A fitted model's guesses for possibly hypothetical materials.

vanadia (V2O5) in No. 59, oxygen-site nitrogen (N_{O}); ML-HSE (remark: further charges may be stable); (+/0) level relative to the valence band maximum 1.4 eV
In0.125Al0.875As0.375Sb0.625/GaAs0.125Sb0.875 interface, (001) orientation, at the in-plane lattice constant of InAs; ML-HSE06+SOC (remark: this method failed a lab check); conduction-band offset (GaAs0.125Sb0.875 minus In0.125Al0.875As0.375Sb0.625) -0.4 eV
GaSr3NaSbAsSe2 in No. 14; ML-r2SCAN+rVV10; predicted bandgap energy 1.0 eV
Au4PdLa(110) surface in No. 221; ML-r²SCAN; surface energy σ 0.9 J m-2
amorphous Hf66Al20Ti14 oxide; ML-r2SCAN+rVV10 (remark: a learned potential made the glass); mass per unit volume 7.8 g/cc
non-crystalline C61H39 (1.990 g/cc); ML-r2SCAN+rVV10 (remark: a learned potential made the glass); Young's modulus of elasticity 170 GPa
Y2Te2Se7 in P2/c; ML-r²SCAN; high-frequency dielectric constant ε∞ (r2SCAN) 12
non-crystalline ZnO–HfO2 (60 mol% ZnO, 40 mol% HfO2); ML-r2SCAN+rVV10 (remark: a learned potential made the glass); formation energy per atom (E_form) -2.6 eV atom⁻¹
Mn3TlRbTe4 in No. 166, evaluated at temperature T = 300 K; ML-r2SCAN+rVV10; lattice thermal conductivity κ_pure of isotopically pure material 0.5 W/mK
Sr3PbO4 in Pm-3m; ML-r²SCAN; shear elastic modulus 51 GPa
Sn3Zn3Li4Sb2O16 in No. 8; ML-r2SCAN+U; bulk modulus 119 GPa
Na3LiF4 in Pm-3m; ML-HSE; predicted bandgap energy 9.1 eV
SrHf0.75Sn0.25O3/potassium tantalate interface, (001) orientation, at the in-plane lattice constant of SrTiO3; an ML model of a dielectric-dependent hybrid+SOC (remark: this method failed a lab check); conduction-band offset (KTaO3 minus SrHf0.75Sn0.25O3) -2.7 eV
C7H6Cl2N2O(010) surface in No. 14; ML-r2SCAN+rVV10; ionization energy 5.7 eV
γ-elemental boron, lanthanum interstitial (La_{i}); ML-HSE (remark: further charges may be stable); (+/0) level relative to the valence band maximum 2.0 eV
Sn2MgGeTe2S2 in Fmm2; ML-HSE06+D3; predicted bandgap energy 0.2 eV
Sr3P4 in Fdd2, N on P's site; ML-r2SCAN+rVV10 with HSE06 band edges (remark: further charges may be stable); (+/0) level relative to the valence band maximum 0.4 eV
Ba5Ge4 in C2/m; ML-r²SCAN; formation energy from the elements -0.7 eV atom⁻¹
cesium tetrahydroborate (CsBH4) in No. 137, interstitial boron (B_{i}); ML-r2SCAN with HSE06 band edges (remark: further charges may be stable); (0/-) level relative to the valence band maximum 5.7 eV
MgSr2AsN in No. 123; ML-r2SCAN+rVV10; bulk modulus 65 GPa
InAuCu in No. 74; ML-r²SCAN; bulk resistivity at room temperature 10 μΩ cm
Os3Al on a-HfO2; ML-r²SCAN (remark: a learned potential made the glass; this method failed a lab check); WF_eff 4.1 eV
non-crystalline In2O3-SnO2-ZnO (molar ratio 41.8:39.7:18.4); ML-r²SCAN (remark: a learned potential made the glass); ε(0) 16
InAg2BSe4 in No. 82, neutral boron monovacancy (V_{B}), boron chemical potential at its upper limit; ML-r²SCAN; formation enthalpy 1.9 eV
SnHf2N in No. 160; ML-r²SCAN; unscreened plasma frequency 5.6 eV
InPd5Si in No. 123; ML-r²SCAN; bulk resistivity at room temperature 8 μΩ cm
GaB15S16 in No. 5; ML-DD-RSH-CAM with spin-orbit coupling; predicted bandgap energy 3.1 eV
Ti10Te13(010) surface in No. 12; ML-RPBE; ΔE_S (RPBE) -2.1 eV
Sc2YS3 in No. 71; ML-r²SCAN; bulk resistivity at room temperature 32 μΩ cm
Zn8Se7Te in No. 216, Zn_{i} migration, ion charge: 2, path: the easiest; ML-HSE06 on a learned potential's paths; migration barrier 0.6 eV
Bi4AuPt(100) surface in No. 14; ML-r2SCAN+rVV10; vacuum work function 4.3 eV
indium vanadate (011) contacted by molybdenum disilicide (110); ML-r2SCAN+rVV10 with HSE06 band edges (remark: this method failed a lab check); electron Schottky barrier 1.1 eV